# Output of a DFT surrogate for possibly hypothetical materials

Calculations on La5Mg2Sb (space group Pbam) with ML-r2SCAN+rVV10 yield a volume of 32.8 Å³ per atom.
Calculations on Ca2CoZn3Ga4 (space group P-4m2, tetragonal) with ML-r2SCAN yield a resistivity times mean free path along worst axis of 41.6 ×10⁻¹⁶ Ω m².
With ML-r2SCAN+rVV10, we obtain for CsSnPS4 (space group Pnma, orthorhombic) a predicted least direct gap slope with log volume of 2.31 eV.
With ML-r2SCAN+rVV10, we obtain for Na3Pb2F5Cl2 (space group P-1, triclinic) a predicted least direct gap of 4.63 eV.